Approximate values: calculated results with some random noise added.

Our approximate HSE estimate of the trap depth Ec − Et (+1/-1) for the O_i-Sn_Ga associate in monoclinic InGaZnO4 (P2/m, No. 10, ordered alloy) (remark: Sn_Ga–O_i(+1) is lower with its parts further apart) is 1.07 eV.
Method: approximate r2SCAN+rVV10 with HSE06 band edges; property: conduction band offset ΔEc (positive if lower in the substrate); structure: Fm-3m Li2S (110)/Fm-3m MnSe (100); value: 0.75 eV.
In the case of Ia-3 Sc2O3 (100)/R-3m BaNiF6 (10-10), the valence band offset ΔEv (positive if lower in the substrate) from approximate r2SCAN+rVV10 with HSE06 band edges is 1.92 eV.
Going by approximate HSE, the 2D migration barrier in the (0 0 1) plane for K hopping between interstitial positions in rhombohedral YOF (R-3m, No. 166, rhombohedral, +1 charge state) should be 2.4 eV.
